Properties predicted by machine learning for real and hypothetical materials (not calculations):

| compound | symmetry | system | theory | remark | result |
|---|---|---|---|---|---|
| ScCrSn2Rh2Au2 | P4/mmm | - | ML-r2SCAN meta-GGA | - | predicted electronic band gap 0.00 eV |
| sodium niobate (NaNbO3) | Pnma | - | ML-GW (G0W0 from r2SCAN) | - | predicted electronic band gap 3.82 eV |
| thallium(III) sulfide (Tl2S3) | P21/c | - | ML-HSE06 hybrid DFT | - | high-frequency dielectric constant 8.2 |
| Br6GdSb(001) slab | C2 | - | ML-r2SCAN+rVV10 | - | valence band maximum below the vacuum level 7.06 eV |
| perovskite-type BCeRh3(310) slab | - | - | ML-r2SCAN meta-GGA | - | surface energy σ 2.02 J/m^2 |
| Ta2VSi3Te4Se5 | Pmmm | - | ML-HSE06 hybrid DFT | - | predicted electronic band gap 0.28 eV |
| AlAs0.25P0.75/In0.1875Al0.8125As0.8125P0.1875 on GaP0.25Sb0.75(110) | - | - | ML-HSE06 with spin–orbit coupling | this method failed a lab check | CBM of In0.1875Al0.8125As0.8125P0.1875 relative to AlAs0.25P0.75 0.36 eV |
| amorphous SiO2/HfO2 stack with an oxide layer whose cations are 50% cerium and 50% tin | - | - | ML-r2SCAN meta-GGA | a learned potential made the glass; this method failed a lab check; the HfO2 is largely crystalline | V_t shift -0.310 V |
| Al3BN4(103) slab | I-42m | - | ML-r2SCAN meta-GGA | - | surface energy σ 2.49 J/m^2 |
| La12Mg6N10S3Te6 | C2/m | - | ML-r2SCAN meta-GGA | - | heat of formation -1.71 eV per atom |
| H17O3PSi9 | P21 | - | ML-r2SCAN+rVV10 | - | m_e* 2.30 m₀ |
| Ca4YHfAlSiO11 | P-1 | - | ML-r2SCAN meta-GGA | - | average lattice thermal conductivity κ_L at 300 K without isotope scattering (Boltzmann transport equation, r2SCAN) 2.65 W/m-K |
| AsCo6Sb5 | C2/m | - | ML-r2SCAN+rVV10 | - | incompressibility 131 GPa |
| amorphous (SiO2)0.598(Sc2O3)0.149(SrO)0.253 | - | - | ML-HSE06 hybrid DFT | a learned potential made the glass | predicted electronic band gap taking tail states into account 5.60 eV |
| ZrC2O6 | P-1 | - | ML-r2SCAN+U | without LO-TO splitting | highest-frequency Γ mode without LO–TO splitting 1629 1/cm |
| Y2ScZr2Ge4 | P-3m1 | - | ML-r2SCAN meta-GGA | - | predicted electronic band gap 0.00 eV |
| ScNiSi/CdS(000-1) stack | - | - | ML-r2SCAN meta-GGA | - | interfacial energy -0.79 J/m^2 |
| amorphous In59Si19Zr12W10 oxide | - | - | ML-r2SCAN+rVV10 | a learned potential made the glass | formation energy -2.32 eV per atom |
| O4SbV(021) slab | Cmcm | - | ML-r2SCAN meta-GGA | - | valence band maximum below the vacuum level 6.32 eV |
| SrGe2F11 | Ima2 | temperature: 300 | ML-r2SCAN meta-GGA | - | average lattice thermal conductivity κ_L at 300 K without isotope scattering (Boltzmann transport equation, r2SCAN) 0.91 W/m-K |
| AlPd(110) slab | Cmcm | - | ML-r2SCAN meta-GGA | - | electron work function 4.44 eV |
| Al3Cu2Zn(20-21) slab | P6/mmm | - | ML-r2SCAN meta-GGA | - | electron work function 4.34 eV |
| CuIn15O24(10-11) slab | R-3 | - | ML-r2SCAN meta-GGA | - | valence band maximum below the vacuum level 6.35 eV |
| AlCl6Tl3 | Cmc21 | - | ML-r2SCAN+rVV10 | - | hole effective mass 2.10 m₀ |
| AlBi2BrCl4S2(101) slab | P-1 | from the bulk band edges | ML-r2SCAN+rVV10 | - | valence band maximum below the vacuum level 7.13 eV |
| Te8V5 | C2/m | - | ML-r2SCAN meta-GGA | without LO-TO splitting | highest-frequency Γ mode without LO–TO splitting 255 1/cm |
| KSnAs | P3m1 | - | ML-HSE06 hybrid DFT | - | predicted electronic band gap 0.96 eV |
| C3H5P5O3Cu | Cc | - | ML-r2SCAN and r2SCAN+rVV10 | - | high-frequency dielectric constant 3.71 |
| Al6CoCu2Pt6 | P4/mmm | - | ML-r2SCAN meta-GGA | - | predicted electronic band gap 0.00 eV |
| amorphous Si0.8B0.2O0.32N1.06 | - | - | ML-r2SCAN meta-GGA | a learned potential made the glass | total dielectric constant (electronic + ionic) 7.10 |
| P4mm PbTiO3(210) on Pnnm OsAs2(101) | - | - | ML-r2SCAN+rVV10 with HSE06 band edges | - | VBM of PbTiO3 relative to OsAs2 -1.56 eV |
| amorphous Sn4Se96 (at.%) | - | - | ML-r2SCAN with HSE06's shift | a learned potential made the glass; this method failed a lab check | predicted optical band gap (Tauc) 1.41 eV |